{"compound": "monoclinic NiTe₂O₅", "space_group": "P2₁/m", "system": "absolute temperature 300 K", "method": "ML-r2SCAN+U", "isotopically pure lattice thermal conductivity [W/(m K)]": 2.75}
{"compound": "monoclinic BiAuW₂O₈", "space_group": "C2/m", "method": "ML-r2SCAN+rVV10", "mean lattice thermal conductivity with one isotope of each element at 300 K by the Boltzmann equation in r2SCAN [W/(m K)]": 1.59}